Estimated by a model fitted to DFT

With ML-estimated r²SCAN+rVV10, we obtain for monoclinic MgMoO<sub>4</sub>(110)/tetragonal Cu<sub>2</sub>ZnGeSe<sub>4</sub>(101) a work of separation of 0.27 J m-2.
Calculations on tetragonal FePt(101)/cubic SrPd<sub>2</sub>(111) with ML-estimated r²SCAN+rVV10 yield a work of separation of 2.36 J m-2.
With ML-estimated r²SCAN+rVV10, we obtain for cubic Na(110)/tetragonal AgInS<sub>2</sub>(101) (remark: this method failed a lab check: work of separation) a work of separation of 1.46 J m-2.
Calculations on the AlN(10−10)/Tl(0001) interface with ML-estimated r²SCAN+rVV10 (remark: this method failed its lab check) yield a work of separation of 0.95 J m-2.